# ML estimates for real and hypothetical materials (not first-principles results)

Q: What does an ML model of a learned potential give for amorphous Si64Y22Rh14 oxide?
A: The density is 3.10 g/cc.

Q: What does ML-r²SCAN give for LiBa<sub>4</sub>Ta<sub>3</sub>O<sub>12</sub> (space group No. 1)?
A: The E<sub>f</sub> is -3.23 eV/atom.

Task: estimate the ML-r2SCAN+rVV10 with HSE06 band edges result for a rhombohedral KHoS<sub>2</sub>(10-14)/cubic LaAlO<sub>3</sub>(110) heterostructure (remark: 4f levels left out).
Answer: VBO (KHoS<sub>2</sub> relative to LaAlO<sub>3</sub>) 2.10 eV

Q: What does ML-r²SCAN give for LiRa4Ru3O12 (space group Im-3m)?
A: The CBM effective mass is 3.2 m_e.

Q: What does ML-r2SCAN+rVV10 give for the (010) surface of NbSe5 (space group Cmcm)?
A: The work function Φ is 4.40 eV.

Q: What does an ML model of the study of adsorption in HSE06 (starting from r2SCAN's structures) give for the (331) face of TiCoZn<sub>2</sub> (space group No. 216)?
A: The H adsorption energy (HSE06) is -0.91 eV.

Q: What does ML-r2SCAN+rVV10 with HSE06 band edges give for PdSe<sub>2</sub> monolayer on a TiSe<sub>2</sub> electrode (remark: this method failed a lab check)?
A: The E<sub>c</sub> − E<sub>F</sub> at the interface is 1.61 eV.

Task: estimate the ML-r2SCAN+U and HSE06 result for LiV<sub>2</sub>O<sub>6</sub> (space group No. 8).
Answer: electronic contribution to the dielectric constant 4.18

Task: estimate the ML-r²SCAN result for amorphous Cu oxynitride with 67% N (remark: a learned potential made the glass).
Answer: static relative permittivity 15.4

Q: What does ML-r2SCAN+rVV10 give for amorphous Sc57P35Al8 oxide (remark: a learned potential made the glass)?
A: The E-modulus is 93 GPa.

Task: estimate the ML-r²SCAN result for crystalline TaC on amorphous HfSiO4 with 4.5 O/nm² between them (remark: a learned potential made the glass; this method failed a lab check).
Answer: effective work function of the metal on the dielectric 5.79 eV

Q: What does an ML model of a dielectric-dependent hybrid with spin–orbit coupling give for the β-Al<sub>0.5</sub>In<sub>0.25</sub>Ga<sub>1.25</sub>O<sub>3</sub>/β-AlIn<sub>0.5</sub>Ga<sub>0.5</sub>O<sub>3</sub> interface (substrate: β-Al<sub>0.5</sub>Ga<sub>1.5</sub>O<sub>3</sub>(010)) (remark: this method failed a lab check)?
A: The VBO (β-Al<sub>0.5</sub>In<sub>0.25</sub>Ga<sub>1.25</sub>O<sub>3</sub> relative to β-AlIn<sub>0.5</sub>Ga<sub>0.5</sub>O<sub>3</sub>) is 0.13 eV.

Task: estimate the ML-HSE06 with spin–orbit coupling result for the InAs/Al<sub>0.1875</sub>Ga<sub>0.8125</sub>Sb interface (substrate: GaSb(110)) (remark: this method failed a lab check).
Answer: VBO (InAs relative to Al<sub>0.1875</sub>Ga<sub>0.8125</sub>Sb) -0.53 eV

Task: estimate the ML-r²SCAN result for the (100) face of GaTaO<sub>4</sub> (gallium tantalate) (space group No. 113).
Answer: IP 8.15 eV

Task: estimate the ML-r2SCAN+rVV10 with HSE06 band edges result for fluorite-type DyH<sub>2</sub>(111) on tetragonal AgIn<sub>5</sub>Se<sub>8</sub>(001) (remark: this method failed a lab check; 4f levels left out).
Answer: E<sub>c</sub> − E<sub>F</sub> at the interface 0.16 eV

Q: What does ML-r²SCAN give for Cu2InMnS4 (space group I-42m, No. 121)?
A: The shear modulus μ is 20.7 GPa.

Q: What does ML-r2SCAN+U+rVV10 give for Cu3Mg2TaO6 (space group C2/m)?
A: The E<sub>f</sub> is -2.19 eV/atom.

Q: What does ML-r²SCAN give for Ba<sub>4</sub>AlSb<sub>3</sub>F<sub>24</sub> (space group No. 155)?
A: The K<sub>0</sub> is 37.0 GPa.

Q: What does ML-r2SCAN+rVV10 with HSE06 band edges give for fcc Pt(111) on tetragonal AgAuF<sub>4</sub>(100) (remark: this method failed a lab check)?
A: The E<sub>c</sub> − E<sub>F</sub> at the interface is 1.14 eV.

Task: estimate the ML-r²SCAN result for Ta2Rh5GaSi2 (space group P4/mbm).
Answer: E<sub>f</sub> -0.74 eV/atom

Q: What does ML-r2SCAN+rVV10 give for amorphous Ta71Y23Al6 oxide (remark: a learned potential made the glass)?
A: The density is 7.12 g/cc.

Task: estimate the ML-r²SCAN result for LuAl(AsO<sub>4</sub>)<sub>2</sub> (space group No. 5).
Answer: E<sub>f</sub> -2.33 eV/atom

Q: What does ML-r2SCAN+rVV10 with HSE06 band edges give for AlB2-type YSi<sub>2</sub>(10-11) on TiO<sub>2</sub>(100) (P4<sub>2</sub>/nmc), fit 3 (remark: this method failed a lab check)?
A: The E<sub>c</sub> − E<sub>F</sub> at the interface is 0.49 eV.

Task: estimate the ML-r²SCAN result for ordered MnSnBi<sub>2</sub>Te<sub>1.5</sub>S<sub>4.5</sub> (space group No. 12) (remark: without LO-TO splitting).
Answer: highest Γ-point phonon frequency 289 cm^-1